K3Ta3O6(AlO3)2 in P-62m | ML-DFT (r2SCAN) (remark: without LO-TO splitting) | highest phonon wavenumber at q = 0 (without LO–TO splitting) 1007 cm-1
hexagonal Al3ErC3 in P6_3/mmc | ML-DFT (r2SCAN) (remark: without LO-TO splitting) | highest phonon wavenumber at q = 0 (without LO–TO splitting) 848 cm-1
monoclinic TiTh7Ge7C8 in Cm | ML-DFT (r2SCAN) (remark: without LO-TO splitting) | highest phonon wavenumber at q = 0 (without LO–TO splitting) 929 cm-1
monoclinic HfGe7O16 in P2 | ML-r2SCANh (remark: without LO-TO splitting) | highest phonon wavenumber at q = 0 (without LO–TO splitting) 994 cm-1
orthorhombic CoHPO3·H2O in Pca2_1 | ML-DFT (r2SCAN) (remark: without LO-TO splitting) | highest phonon wavenumber at q = 0 (without LO–TO splitting) 3389 cm-1
orthorhombic K3ScSiMo3PtO16 in Pca2_1 | ML-DFT (r2SCAN) (remark: without LO-TO splitting) | highest phonon wavenumber at q = 0 (without LO–TO splitting) 1034 cm-1
spinel Al2ZnSe4 | ML-r2SCAN+rVV10 (remark: without LO-TO splitting) | highest phonon wavenumber at q = 0 (without LO–TO splitting) 367 cm-1
hexagonal InK6Te4Cl in P6_3mc | ML-r2SCAN+rVV10 (remark: without LO-TO splitting) | highest phonon wavenumber at q = 0 (without LO–TO splitting) 193 cm-1
monoclinic GeSb4AsS4 in C2/m | ML-r2SCAN+rVV10 (remark: without LO-TO splitting) | highest phonon wavenumber at q = 0 (without LO–TO splitting) 321 cm-1
Ba3MnTe4 in I-42m | ML-DFT (r2SCAN) (remark: without LO-TO splitting) | highest phonon wavenumber at q = 0 (without LO–TO splitting) 158 cm-1
cubic SrO2 in Pa-3 | ML-DFT (r2SCAN) (remark: without LO-TO splitting) | highest phonon wavenumber at q = 0 (without LO–TO splitting) 883 cm-1
monoclinic ReRhSr2O6 in P2_1/c | ML-DFT (r2SCAN) (remark: without LO-TO splitting) | highest phonon wavenumber at q = 0 (without LO–TO splitting) 752 cm-1
orthorhombic AuNa2TiO2 in P2_12_12_1 | ML-DFT (r2SCAN) (remark: without LO-TO splitting) | highest phonon wavenumber at q = 0 (without LO–TO splitting) 746 cm-1
monoclinic Mg6Y4Ba6P6O11 in C2/c | ML-DFT (r2SCAN) (remark: without LO-TO splitting) | highest phonon wavenumber at q = 0 (without LO–TO splitting) 655 cm-1
orthorhombic Y2BaS4 in Cmcm | ML-r2SCAN+rVV10 (remark: without LO-TO splitting) | highest phonon wavenumber at q = 0 (without LO–TO splitting) 344 cm-1
tetragonal Ni2YGdO5 in I4/mmm | ML-r2SCAN+U (remark: without LO-TO splitting) | highest phonon wavenumber at q = 0 (without LO–TO splitting) 683 cm-1